- ZnBe2Se3 in P61, (11-20) surface: ML-RPBE RPBE-calculated adsorption energy E_ads for CO -0.51 eV
- V2SiSe4(1 0 1) surface in Pnma, #62: ML-RPBE Ead of Cl using RPBE -1.19 eV
- CeFe3B2(1 1 0) surface in Cmmm, #65: an ML model of the study of adsorption in HSE06 (starting from r2SCAN+rVV10's structures) E_ads of CO (HSE06) -2.44 eV
- Sr8Ni2Ag3Sb(0 0 1) surface in Pmmn, #59: ML-BEEF-vdW, on RPBE's structures energy of adsorption Ead of sulfur at the BEEF-vdW level -2.76 eV
- UMgMo6(2 0 1) surface in P4/mmm, #123: an ML model of the study of adsorption in HSE06 (starting from r2SCAN's structures) energy of hydrogen adsorption with the Heyd–Scuseria–Ernzerhof (HSE06) functional -1.01 eV
- WPt3 in Cm, (312) surface: ML-DFT (r2SCAN) adsorption energy of CO calculated with the r²SCAN functional -1.96 eV
- La7MgIn7Ni16SnGe16(10-12) surface in P-3m1, #164: ML-DFT (r2SCAN) adsorption energy of OH calculated with the r²SCAN functional -1.39 eV
- SrGaSn5(0001) surface in R-3m, #166: ML-RPBE Ead of H using RPBE 0.31 eV
- ScFe(10-17) surface in R-3m, #166: ML-BEEF-vdW, on RPBE's structures energy of adsorption Ead of hydrogen at the BEEF-vdW level -0.82 eV
- Y2Fe5Cu3B2(0001) surface in P6mm, #183: ML-BEEF-vdW, on RPBE's structures adsorption energy ΔE_ads of CO calculated with the BEEF-vdW functional -1.87 eV
- In3AlPr4(2 1 0) surface in Pmn21, #31: ML-RPBE RPBE-calculated adsorption energy E_ads for OH -1.80 eV
- ScAlTe2(0001) surface in R-3m, #166: an ML model of the study of adsorption in HSE06+D4 (starting from r2SCAN+rVV10's structures) ΔE_ads of H (HSE06-D4) -0.09 eV
- HfTiFeIr(2 1 0) surface in F-43m, #216: ML-RPBE Ead of C using RPBE 1.20 eV
- CuBi in P63/mmc, (10-11) surface: ML-DFT (r2SCAN) r²SCAN adsorption energy of N 1.68 eV
- MgW6S12(11-20) surface in R-3, #148: ML-RPBE Ead of H using RPBE 0.18 eV
- K4RuO4(0 1 1) surface in F222, #22: an ML model of the study of adsorption in HSE06 (starting from r2SCAN+rVV10's structures) E_ads of CO (HSE06) -1.03 eV